These calculated values have been blurred a little, so none is exact

At the approximate HSE06 level, N on O's site next to interstitial H in cubic Y2O3 [Ia-3] shows a complex binding energy, N_O(+3) + H_i(+1) → N_O–H_i(+4) of -0.91 eV.
At the approximate HSE06 level, As on N's site next to B on Ga's site in wurtzite GaN shows a binding energy with pair and constituents neutral of 0.55 eV.
According to approximate HSE06, the N_O-Sc_Hf complex in monoclinic HfO2 has a transition level above valence band (+1/-2) of 1.98 eV.
At the approximate HSE06 level, an extra, interstitial H atom beside Ti in place of one Ga atom in monoclinic Ga2O3 shows a binding energy when E_F lies at the conduction band's bottom of 0.15 eV.